Estimates for ideal, clean interfaces

According to estimated r2SCAN+rVV10, C2/m Nb6C5(110) on Fm-3m ThN(100) has a work of separation W$_{sep}$ of 2.34 J/m^2.
According to estimated r2SCAN+rVV10, Fd-3m LaRu2(111) on Fd-3m PrMg2(111) has a work of separation W$_{sep}$ of 2.47 J/m^2.
According to estimated r2SCAN+rVV10, the Pa-3 PdAs$_2$(111)/R-3m RbYS$_2$(0001) interface (remark: this method failed a lab check: work of separation) has a work of separation W$_{sep}$ of 0.33 J/m^2.
According to estimated r2SCAN+rVV10, the Fm-3m Rh(100)/Fm-3m PrN(100) interface (remark: this method failed a lab check: work of separation) has a work of separation W$_{sep}$ of 3.03 J/m^2.
According to estimated r2SCAN+rVV10, the Fm-3m BaF$_2$(111)/Fd-3m ZnAl$_2$O$_4$(111) interface has a work of separation W$_{sep}$ of 1.57 J/m^2.
According to estimated r2SCAN+rVV10, the Fm-3m Ir(110)/Fd-3m LaMg$_2$(110) interface has a work of separation W$_{sep}$ of 4.32 J/m^2.
According to estimated r2SCAN+rVV10, Fm-3m Rh(111) on P63/mmc Nb2AlC(0001) has a work of separation W$_{sep}$ of 6.1 J/m^2.
According to estimated r2SCAN+rVV10, the P6$_3$/mmc MoTe$_2$(0001)/P-31m PbSb$_2$O$_6$(11-20) interface has a work of separation W$_{sep}$ of 0.32 J/m^2.
At the estimated r2SCAN+rVV10 level, Fm-3m PbS(100) on P63mc KSnAs(10-10) shows a work of separation W$_{sep}$ of 0.56 J/m^2.
According to estimated r2SCAN+rVV10, the Pnma LaInO$_3$(100)/Pnnm RuSb$_2$(010) interface has a work of separation W$_{sep}$ of 1.01 J/m^2.
According to estimated r2SCAN+rVV10, the Cmcm HfGe$_2$(010)/Cmcm BaPd(111) interface has a work of separation W$_{sep}$ of 1.86 J/m^2.
According to estimated r2SCAN+rVV10, the P2$_1$3 PtAl(100)/Cmcm Fe$_3$Al$_2$Si$_4$(010) interface has a work of separation W$_{sep}$ of 2.67 J/m^2.
According to estimated r2SCAN+rVV10, Fm-3m Ca(110) on P-3m1 Sc2C(01-11) has a work of separation W$_{sep}$ of 1.23 J/m^2.
At the estimated r2SCAN+rVV10 level, the Fd-3m YPt$_2$(100)/P4/nmm PrOBr(001) interface (remark: this method failed a lab check: work of separation) shows a work of separation W$_{sep}$ of 0.56 J/m^2.
According to estimated r2SCAN+rVV10, the P6$_3$/mmc Ru(0001)/P4/nmm InBi(001) interface has a work of separation W$_{sep}$ of 2.24 J/m^2.
At the estimated r2SCAN+rVV10 level, the Imm2 Cu$_2$GeTe$_3$(101)/Fm-3m DyH$_2$(111) interface shows a work of separation W$_{sep}$ of 1.33 J/m^2.
According to estimated r2SCAN+rVV10, the Im-3m W(100)/P4$_2$/mnm CoGa$_3$(100) interface has a work of separation W$_{sep}$ of 4.44 J/m^2.
According to estimated r2SCAN+rVV10, F-43m SiC(110) on R-3m Bi2Te3(0001) has a work of separation W$_{sep}$ of 0.53 J/m^2.
According to estimated r2SCAN+rVV10, the Pm-3m LaZn(110)/Cmcm ZrGe$_2$(001) interface has a work of separation W$_{sep}$ of 2.38 J/m^2.
According to estimated r2SCAN+rVV10, the Im-3m Cs(111)/P6$_3$/mmc Ti$_2$AlN(0001) interface has a work of separation W$_{sep}$ of 0.7 J/m^2.
At the estimated r2SCAN+rVV10 level, the P6$_3$/mmc Dy(10-10)/P2$_1$2$_1$2$_1$ BaSiO$_3$(001) interface (remark: this method failed a lab check: work of separation) shows a work of separation W$_{sep}$ of 1.23 J/m^2.
At the estimated r2SCAN+rVV10 level, the P-3m1 Ag$_2$F(01-11)/Pm-3m Ti$_3$AlN(110) interface shows a work of separation W$_{sep}$ of 3.83 J/m^2.
According to estimated r2SCAN+rVV10, the C2/c Cu$_6$Sn$_5$(100)/P-4m2 AlInP$_2$(100) [zincblende (110)] interface (remark: this method failed a lab check: work of separation) has a work of separation W$_{sep}$ of 1.24 J/m^2.
According to estimated r2SCAN+rVV10, the Fm-3m Yb(111)/Pm-3m MgPd(100) interface has a work of separation W$_{sep}$ of 3.17 J/m^2.
At the estimated r2SCAN+rVV10 level, the Fm-3m TiN(100)/P-3m1 Sc$_2$C(0001) interface shows a work of separation W$_{sep}$ of 2.39 J/m^2.
At the estimated r2SCAN+rVV10 level, Fm-3m DyH2(111) on P-3m1 SiTe2(0001) shows a work of separation W$_{sep}$ of 1.68 J/m^2.
At the estimated r2SCAN+rVV10 level, the Cmcm V$_2$B$_3$(010)/Pmmn TaNi$_3$(001) interface shows a work of separation W$_{sep}$ of 4.89 J/m^2.
At the estimated r2SCAN+rVV10 level, P63/mmc Ru(0001) on P213 RhSi(111) shows a work of separation W$_{sep}$ of 4.03 J/m^2.
At the estimated r2SCAN+rVV10 level, the I-4 ZnIn$_2$Se$_4$(100)/Pm-3m RbMnF$_3$(100) interface shows a work of separation W$_{sep}$ of 0.28 J/m^2.
According to estimated r2SCAN+rVV10, the P6$_3$/mmc C(0001)/F-43m GaSb(111)B interface (remark: this method failed a lab check: work of separation) has a work of separation W$_{sep}$ of 0.27 J/m^2.
According to estimated r2SCAN+rVV10, Nb(110)/TiAl-terminated Ti$_3$AlC(001) (remark: this method has passed no lab check, and failed one on pairs that react) has a work of separation W$_{sep}$ of 3.41 J/m^2.
At the estimated r2SCAN+rVV10 level, the Cmc2$_1$ WP$_2$(111)/P-3m1 Ni$_2$In$_3$(10-10) interface shows a work of separation W$_{sep}$ of 2.56 J/m^2.